Machine-learning estimates, not calculations

* HfB2(0001)/CaTi2O4(001) junction: estimated r2SCAN+rVV10 work of separation 2.7 J/m²
* CoB(001)/HfB12(100) junction: estimated r2SCAN+rVV10 work of separation 4.6 J/m²
* perovskite CaSnO3(100)/LaScO3(100) junction: estimated r2SCAN+rVV10 work of separation 3.1 J/m²
* BaSnO3(110)/Zn2SnO4(001) [spinel (100)] junction: estimated r2SCAN+rVV10 work of separation 1.7 J/m²
* Pmmn CuTe(001) on P63/mmc Nb4AlC3(0001): estimated r2SCAN+rVV10 work of separation 2 J/m²
* P42/mnm IrO2(100) on R-3c InF3(0001): estimated r2SCAN+rVV10 (remark: this method failed a lab check: work of separation) work of separation 0.8 J/m²
* hexagonal MoS2(0001)/TlInTe2(110) junction: estimated r2SCAN+rVV10 work of separation 0.3 J/m²
* In(001)/VN(100) junction: estimated r2SCAN+rVV10 work of separation 0.8 J/m²
* CoAl(110) on B-terminated AlB2(0001) (aluminium diboride type): estimated r2SCAN+rVV10 (remark: this method has passed no lab check, and failed one on pairs that react) work of separation 3.5 J/m²
* HoS(100)/YZn(110) junction: estimated r2SCAN+rVV10 work of separation 1.4 J/m²
* Ir(100)/IrGe(001) junction: estimated r2SCAN+rVV10 work of separation 4.1 J/m²
* Pb(111) on Y2Si2O7(110) (thortveitite structure): estimated r2SCAN+rVV10 (remark: this method failed a lab check: a work of adhesion's change between two substrates) work of separation 0.5 J/m²
* Y(0001) on Li2O(110) (antifluorite structure): estimated r2SCAN+rVV10 (remark: this method failed a lab check: a work of adhesion's change between two substrates) work of separation 1.5 J/m²
* Im-3m Mo(100) on I4/mcm Fe2B(211): estimated r2SCAN+rVV10 work of separation 4.7 J/m²
* TiAl(101) on Sr-ended SrVO3(001) (cubic perovskite structure): estimated r2SCAN+rVV10 (remark: this method has passed no lab check, and failed one on pairs that react) work of separation 1 J/m²
* MgGeAs2(001)/Cu3TaTe4(100) junction: estimated r2SCAN+rVV10 work of separation 0.7 J/m²
* PrAlO3(10-14)/Si(110) junction: estimated r2SCAN+rVV10 work of separation 1.7 J/m²
* Hf2N2S(0001)/NaScO2(0001) junction: estimated r2SCAN+rVV10 work of separation 0.5 J/m²
* Hf(10-11)/TiRu(110) junction: estimated r2SCAN+rVV10 work of separation 4.3 J/m²
* MgH2(100)/RbDyO2(10-14) junction: estimated r2SCAN+rVV10 work of separation 0.6 J/m²
* TiC(100)/TiRu(111) junction: estimated r2SCAN+rVV10 work of separation 3.5 J/m²
* Pm-3m TbZn(111) on R-3m MgAl2Se4(0001): estimated r2SCAN+rVV10 (remark: this method failed a lab check: work of separation) work of separation 1.1 J/m²
* Pm-3m ThRh3(111) on Pm-3m RuAl(110): estimated r2SCAN+rVV10 work of separation 3.9 J/m²
* ZrGe(110)/LaCd(110) junction: estimated r2SCAN+rVV10 work of separation 2.2 J/m²
* AlF3(0001)/ScAlN2(010) [wurtzite (10-10)] junction: estimated r2SCAN+rVV10 work of separation 1.9 J/m²
* ScGe2(010)/HoTl(111) junction: estimated r2SCAN+rVV10 work of separation 2.2 J/m²
* Co2FeAl(110)/V2AlC(0001) junction: estimated r2SCAN+rVV10 work of separation 5.3 J/m²
* Cd(0001) on Ta-terminated TaN(10−11) (tungsten carbide structure): estimated r2SCAN+rVV10 (remark: this method has passed no lab check, and failed one on pairs that react) work of separation 2.4 J/m²
* Fm-3m Co2MnSi(111) on P4/nmm LaSF(001): estimated r2SCAN+rVV10 (remark: this method failed a lab check: work of separation) work of separation 1.8 J/m²
* AuZn(111)/NdTe(100) junction: estimated r2SCAN+rVV10 work of separation 1.5 J/m²
* Sb(0001)/NaTmS2(0001) junction: estimated r2SCAN+rVV10 (remark: this method failed a lab check: work of separation) work of separation 0.3 J/m²
* CoAl(110)/Ta2C(0001) junction: estimated r2SCAN+rVV10 work of separation 5 J/m²